Machine-learning estimates, not calculations

1. InGaZnO4 (P2/m), Mg_Ga-Y_Zn complex, an ordered alloy: ML-predicted HSE06 (remark: shallow levels aren't counted) +1/0 thermodynamic level (from VBM) 0.1 eV
2. sinoite (Si2N2O), S on O's site next to interstitial N: ML-predicted HSE06 (remark: shallow levels aren't counted) position of the +2/+1 level above the VBM 0.73 eV
3. quartz-type GeO2, Ti_Ge-V_Ge pair: surrogate HSE06 (remark: shallow levels aren't counted) +1/0 level relative to the VBM 1.13 eV
4. bixbyite In2O3, 1NN complex of Ti occupying one In site with the Si-on-In substitution: ML-HSE06 binding energy of the neutral pair -0.03 eV
5. rock-salt MgO, Sc occupying one Mg site adjacent to the Cr_i defect: estimated HSE06 binding energy with pair and constituents neutral 0.76 eV
6. zinc-blende ZnSe (F-43m), interstitial K as a nearest neighbour of one Li atom in place of a host Zn atom: ML-estimated HSE06 binding energy of the pair in charge state 0 0.59 eV
7. garnet Y3Al5O12, interstitial W atom carrying total charge 0: surrogate HSE06 activation energy for migration 1.32 eV
8. 4H-SiC, F_C-Si_i complex: surrogate HSE06 (remark: shallow levels aren't counted) +2/+1 charge-state transition energy above the VBM 0.76 eV
9. HfO2 (Pca21), extra Na atom between lattice sites next to interstitial Hf: estimated HSE06 reaction energy gain for Hf_i(-2) + Na_i(+1) → Hf_i–Na_i(-1) 0.76 eV
10. α-GaN, one Zn atom in place of a host Ga atom as a nearest neighbour of one Hf atom in place of a host Ga atom: ML-predicted HSE06 binding energy (positive if they attract) (Fermi level at the valence band's top) 0.23 eV
11. h-BN (P63/mmc), Ge on the B sublattice adjacent to an interstitial Cu atom: surrogate HSE06 (remark: shallow levels aren't counted) transition level above valence band (-1/-2) 5.27 eV
12. α-Al2O3, C_Al-Lu_Al pair: surrogate HSE06 (remark: shallow levels aren't counted) energy of the +2/+1 transition above the valence band top 0.75 eV
13. 2H-MoS2 (P63/mmc), Mg on Mo's site next to interstitial vanadium (V, which isn't a vacancy): surrogate hybrid DFT (HSE06) pairing energy (> 0 is attractive) for neutral defects 3.53 eV
14. HfSiO4, As substituting O and migrating via a O vacancy with charge +3, zircon-type: ML-r2SCAN migration enthalpy 2.7 eV
15. TiO2, mobile interstitial Ga in the +1 charge state, rutile: surrogate HSE06 diffusion barrier 0.71 eV
16. InP (F-43m), interstitial Re atoms in the 0 charge state, zinc-blende: ML-HSE06 long-range migration barrier 0.98 eV